Mn4HfSi (space group F-43m, #216) was studied in ML-r²SCAN, where its largest local spin moment inside an integration sphere equals 2.60 μB.
Within ML-r²SCAN, MnMgAs6 (space group P4/mmm, #123) is found to have a largest local spin moment inside an integration sphere of 3.47 μB.
Within ML-r²SCAN, PdMoMg2 (space group Cmmm, #65) is found to have a largest local spin moment inside an integration sphere of 0.57 μB.
Within ML-r²SCAN, AlZn7Co8Ge8Ru8 (space group P-1, #2) is found to have a largest local spin moment inside an integration sphere of 1.04 μB.
Within ML-r²SCAN, GaCr3Al2Mn2 (space group P6_422, #181) is found to have a largest local spin moment inside an integration sphere of 3.52 μB.
PtNi2CoSc4 (space group R-3m, #166) was studied in ML-r²SCAN, where its largest local spin moment inside an integration sphere equals 1.41 μB.
MnSnSiS4 (space group Imma) was studied in ML-r²SCAN, where its largest local spin moment inside an integration sphere equals 4.17 μB.
Zr3Ir2Sn3 (space group P-62m) was studied in ML-r²SCAN, where its largest local spin moment inside an integration sphere equals 0.21 μB.
Nb2V (space group P-3m1) was studied in ML-r²SCAN, where its largest local spin moment inside an integration sphere equals 1.40 μB.
AuFe2 (space group P4/nmm, #129) was studied in ML-r²SCAN, where its largest local spin moment inside an integration sphere equals 3.15 μB.
Within ML-r²SCAN+U, FeBiCdO4 (space group P2_1/m, #11) is found to have a largest local spin moment inside an integration sphere of 3.81 μB.
Within ML-r²SCAN, Al3Gd9Sr4O4 (space group Cmc2_1, #36) is found to have a largest local spin moment inside an integration sphere of 7.04 μB.
Sn16VCa47O16 (space group I4/mmm, #139) was studied in ML-r²SCAN, where its largest local spin moment inside an integration sphere equals 2.29 μB.
CrTlS3 (space group C2/c, #15) was studied in ML-r²SCAN, where its largest local spin moment inside an integration sphere equals 2.55 μB.
Ir4Sc4Y3 (space group Immm, #71) was studied in ML-r²SCAN, where its largest local spin moment inside an integration sphere equals 0.19 μB.
PtIrCoInMg9 (space group R3, #146) was studied in ML-r²SCAN, where its largest local spin moment inside an integration sphere equals 1.52 μB.